Estimates for ideal, clean interfaces

[estimated r²SCAN+rVV10] InP(110)/CsBr(110): work of separation = 0.39 J/m²
[estimated r²SCAN+rVV10] Hf₃Al₃C₅(0001)/FeNi₃(111): work of separation = 3.73 J/m²
[estimated r²SCAN+rVV10] ErSb(100)/Co₂AlSi₂(011̄1): work of separation = 1.59 J/m²
[estimated r²SCAN+rVV10] Au(111)/RbCl(100) (remark: this method failed a lab check: work of separation): work of separation = 0.4 J/m²
[estimated r²SCAN+rVV10] SrNbO₃(010)/Cd(101̄0): work of separation = 1.14 J/m²
[estimated r²SCAN+rVV10] ThRh₃(110)/Cr₅B₃(101): work of separation = 5.25 J/m²
[estimated r²SCAN+rVV10] Fm-3m LaP(100) on I-4 ZnAl2Te4(100): work of separation = 0.43 J/m²
[estimated r²SCAN+rVV10] ZrB₂(112̄0)/FeAl₆(001): work of separation = 3.41 J/m²
[estimated r²SCAN+rVV10] Rh₂P(100)/PbI₂(0001) [4H polytype] (remark: this method failed a lab check: work of separation): work of separation = 1.26 J/m²
[estimated r²SCAN+rVV10] V₆Si₅(110)/SnNb₂O₆(001) (remark: this method failed a lab check: work of separation): work of separation = 1.73 J/m²
[estimated r²SCAN+rVV10] Mg(0001)/HfMo₂(100): work of separation = 2.71 J/m²
[estimated r²SCAN+rVV10] film of Sc(0001) on Mo₂B(101) (CuAl2 type) (remark: this method has passed no lab check, and failed one on pairs that react): work of separation = 4.15 J/m²
[estimated r²SCAN+rVV10] P63/mmc Zr3Al3C5(0001) on Fm-3m BaF2(111) (remark: this method failed a lab check: work of separation): work of separation = 1.07 J/m²
[estimated r²SCAN+rVV10] P-6m2 NbN(10-10) on P63/mmc CuScO2(11-20) (remark: this method failed a lab check: work of separation): work of separation = 0.97 J/m²
[estimated r²SCAN+rVV10] Mo₅Si₃(110)/SrZnF₄(112) (remark: this method failed a lab check: work of separation): work of separation = 1.29 J/m²
[estimated r²SCAN+rVV10] film of Au(001) on SiC(110) (zinc blende structure) (remark: this method failed its lab check): work of separation = 2.39 J/m²
[estimated r²SCAN+rVV10] Mo₃Al₂C(110)/TaTe₄(100): work of separation = 1.56 J/m²
[estimated r²SCAN+rVV10] V₃Sb(111)/BAs(111)B (remark: this method failed a lab check: work of separation): work of separation = 3.64 J/m²
[estimated r²SCAN+rVV10] Cu₂HgSiTe₄(001)/BaSnO₃(110): work of separation = 0.82 J/m²
[estimated r²SCAN+rVV10] NbP(001)/ZrRh₃(111): work of separation = 4.68 J/m²
[estimated r²SCAN+rVV10] PbTi₃O₇(001)/ZnO(0001)A: work of separation = 1.2 J/m²
[estimated r²SCAN+rVV10] FePd(001)/K₃OI(110) (remark: this method failed a lab check: work of separation): work of separation = 0.57 J/m²
[estimated r²SCAN+rVV10] CdO(100)/CaMg₂Sb₂(0001): work of separation = 1.15 J/m²
[estimated r²SCAN+rVV10] MnF₂(100)/PbZrO₃(100): work of separation = 0.62 J/m²
[estimated r²SCAN+rVV10] film of Ti(0001) on Ta₂O₅(110) (B-type pentoxide type) (remark: this method failed a lab check: a work of adhesion's change between two substrates): work of separation = 3.05 J/m²
[estimated r²SCAN+rVV10] Y(0001) on YAlO3(100) (orthorhombic perovskite structure) (remark: this method failed a lab check: a work of adhesion's change between two substrates): work of separation = 2.02 J/m²
[estimated r²SCAN+rVV10] HfSiS(001)/FeP₂(101) (remark: this method failed a lab check: work of separation): work of separation = 0.89 J/m²
[estimated r²SCAN+rVV10] LaPd₃(100)/Na(100): work of separation = 1.75 J/m²
[estimated r²SCAN+rVV10] P-4m2 AlGaAs2(112) [zincblende (110)] on Pnma NdRhO3(001): work of separation = 2.09 J/m²
[estimated r²SCAN+rVV10] AlB₂(0001)/Ni₃N(0001): work of separation = 4.69 J/m²
[estimated r²SCAN+rVV10] WC(101̄1)/AuSn(0001): work of separation = 2.96 J/m²
[estimated r²SCAN+rVV10] MoSi₂(110)/YGe(001): work of separation = 2.31 J/m²